Estimates from a network trained on simulations for real and hypothetical materials:

YMg₃Pd₄GeSb₃ [P4̄3m] / ML-DFT-r2SCAN / electrical resistivity at 300 K 24.2 μΩ cm
Dy₆Ga₃Mo₇ [P6̄] / ML-DFT-PBEsol / electrical resistivity at 300 K 132 μΩ cm